Machine-learning estimates, not calculations

## m-HfO2, Na–W complex (Na_Hf–W_Hf)
estimated HSE06 hybrid DFT results
remark: shallow levels aren't counted
(2−/3−) thermodynamic transition level above the valence band edge: 4.28 eV